Calculated results with some random noise added

Task: estimate the approximate HSE06 result for C on O's site next to Si on Hf's site in HfZrO4 (Pc) (an ordered alloy) (remark: the host may rearrange around C_O–Si_Hf(+6); C_O–Si_Hf(+6) may not be converged).
Answer: +6/+4 charge-state transition energy above the VBM 1.81 eV

Task: estimate the approximate HSE06 result for the C-on-O substitution directly beside a single F atom replacing O in polar orthorhombic HfO2 (remark: the host may rearrange around C_O–F_O(+5); C_O–F_O(+5) may not be converged).
Answer: ε(+5/+4) above the valence band maximum 3.38 eV